Calculated results with some random noise added

[approximate DFT-HSE06] monoclinic IGZO (InGaZnO4) (P2/m, #10), F in an interstitial position neighboring F in an interstitial position (F_i–F_i), ordered mixed crystal: (2−/0) charge transition level above the VBM = 2.16 eV
[approximate DFT-HSE06] monoclinic ordered Hf0.5Zr0.5O2 (Pc, #7), oxygen–zirconium divacancy (V_O–V_Zr), ordered mixed crystal (remark: v_O–v_Zr(-6) may not be converged): (6−/4−) charge transition level above the VBM = 5.55 eV
[approximate DFT-HSE06] bixbyite In2O3 (Ia-3), Hf on In's site next to interstitial O: (+/2+) charge transition level above the VBM = 0.46 eV
[approximate DFT-HSE06] diamond cubic Si (Fd-3m), B on Si's site next to a vacancy of Si: association energy for EF at the VBM (isolated defects minus complex) = 1.25 eV
[approximate DFT-HSE06] orthorhombic hafnium oxide (HfO2) (Pca21, #29), substitutional Sr impurity at the Hf site neighboring a substitutional Y impurity at the Hf site (Sr_Hf–Y_Hf) (remark: the host may rearrange around Sr_Hf–Y_Hf(+2); the host may rearrange around Sr_Hf–Y_Hf(+1)): (+/2+) charge transition level above the VBM = 0.22 eV
[approximate DFT-HSE06] wurtzite gallium nitride (P63mc, #186), substitutional Al impurity at the Ga site neighboring a substitutional Ge impurity at the Ga site (Al_Ga–Ge_Ga): association energy for EF at the CBM (isolated defects minus complex) = -0.13 eV
[approximate DFT-HSE06] monoclinic zirconia (P21/c, #14), substitutional Sr impurity at the Zr site neighboring an O monovacancy (Sr_Zr–V_O) (remark: at or just beyond a band edge in HSE06): (3−/2−) charge transition level above the VBM = 5.06 eV
[approximate DFT-HSE06] hexagonal aluminum nitride (AlN) (P63mc, #186), Zr–vacancy pair moving on the Al sublattice, wurtzite, charge state -2: 3D migration barrier = 2.57 eV
[approximate DFT-HSE06] quartz (silica) (P3221, #154), substitutional S impurity at the O site neighboring F in an interstitial position (S_O–F_i) (remark: F_i can rearrange into a lower defect): association energy for (S_O–F_i)^{•} from S_O^{•} + F_i^{×} (isolated defects minus complex) = 2.61 eV
[approximate DFT-HSE06] zircon-type hafnium silicate, Si monovacancy neighboring H in an interstitial position (V_Si–H_i) (remark: v_Si(-4) may not be converged; v_Si can rearrange into a lower defect): association energy for (V_Si–H_i)′′′ from V_Si′′′′ + H_i^{•} (isolated defects minus complex) = 4.1 eV
[approximate DFT-HSE06] theta-alumina, substitutional Mg impurity at the Al site neighboring a substitutional N impurity at the O site (Mg_Al–N_O): (2−/−) charge transition level above the VBM = 3.41 eV
[approximate DFT-HSE06] CaF2 (Fm-3m), Na on Ca's site next to a vacancy of F: association energy for (Na_Ca–V_F)^{×} from Na_Ca′ + V_F^{•} (isolated defects minus complex) = 0.53 eV
[approximate DFT-HSE06] β-gallium oxide (C2/m, #12), substitutional N impurity at the O site neighboring a substitutional Ti impurity at the Ga site (N_O–Ti_Ga): association energy for (N_O–Ti_Ga)^{×} from N_O′ + Ti_Ga^{•} (isolated defects minus complex) = 0.31 eV